Estimates, from a fitted model

# ML-estimated thermal conductivity [W/(cm K)]; ML-estimated enthalpy of formation [eV/atom]; ML-estimated mean atomic volume [Å³]
Li0.85Ag0.15InSe2 (space group Pna21): 0.0213 -0.89 25
RbCs2I3: 0.0079 -1.78 48
KPS2 (space group C2/c): 0.0182 -0.79 27
Yb2Cr2S9Sb2: 0.0107 -1.10 21
K3H2Br5: 0.0097 -1.42 29
TmSSb: 0.142 -1.56 23
CoCl: 0.0385 -0.71 18.7
chalcopyrite GeMgP2: 0.213 -0.41 22
Yb2Pr2Lu2Ge6O21: 0.0320 -2.88 13.4
Zr3Ni3As0.4Sb3.6: 0.0355 -0.79 18.4
RbGeBr5: 0.00441 -1.10 35
Co2MnSb0.8Bi0.2: 0.296 -0.14 13.9
Ba3.84Sr0.16Zr3O10: 0.0241 -3.59 15.6
LaPS2O: 0.0176 -2.01 21
Lu3Ga5H4O14: 0.0423 -2.45 10.2
RbSbO2: 0.0155 -1.65 21